Surrogate-model predictions:

Nb in Im-3m, dilute V solute | ML-r2SCAN | heat of solution from its element 0.25 eV
BSiHfO$_x$N$_y$ glass (B:Si:Hf = 61:31:8, O:N = 82:18) | ML-r2SCAN+rVV10 (remark: a learned potential made the glass) | Young's modulus 59 GPa